Learned estimates of DFT results for known or invented materials (not simulated directly).

We ran ML-r2SCAN on amorphous SiO2/HfO2 with an oxide layer of Nb (remark: a learned potential made the glass; this method failed a lab check; the HfO2 is largely crystalline) and found that its threshold shift is -0.238 V.
When SiO2/HfO2 (amorphous, oxide dipole layer with Sm/Pm = 75/25) is calculated with ML-r2SCAN (remark: a learned potential made the glass; this method failed a lab check; the HfO2 is largely crystalline), the threshold shift is -0.512 V.